Estimates, from a fitted model

Columns: ML-estimated band gap [eV]; ML-estimated highest phonon frequency [wavenumbers]; ML-estimated modulus of compression [gigapascals]; ML-estimated volume per atom V₀ [Å³ per atom]
Al$_{0.75}$In$_{0.25}$P 2.40 447 82 21.6
Ge$_{3}$Se$_{3}$S 1.81 342 21.5 25.2
CaZrO0.2S2.8 (Pnma) 2.22 446 78 21.1
Yb$_{3}$In$_{5}$O$_{12}$ (No. 230) 3.54 682 164 13.19
Zn$_{0.9}$Mg$_{0.1}$F$_{2}$ 8.07 547 99 11.48
Cs$_{0.05}$Rb$_{1.95}$SeCl$_{6}$ 2.62 315 15.7 27.9
Tl$_{2}$Zn$_{3}$S$_{4}$ 2.50 350 39.8 22.5
Rb0.01Na0.49SnPb1.75S4 1.59 332 37.0 24.7
Rb$_{1.6}$Cs$_{0.4}$NbAgS$_{4}$ 2.56 450 17.6 30.1
K$_{3}$Ta$_{2}$Te$_{11}$As 0.86 253 18.5 33.5
Cd4Bi2I3 1.54 154 23.5 34.0
BiSCl$_{0.9}$I$_{0.1}$ 1.82 312 29.8 25.9
SrY$_{2}$Ti$_{3}$S$_{10}$ 0.88 404 69 20.6
ErGaO3 4.89 694 186 11.82
CeSbS$_{3}$ 1.31 319 48.0 24.3
MgTe0.9S0.1 3.34 309 41.2 31.6